Machine-learning estimates, not calculations

{"compound": "P-4m2 CdZnTe2(001) [zincblende (100)]/I4/mmm K2HgO2(001)", "method": "ML-r2SCAN+rVV10", "work of separation [J/m²]": 0.32}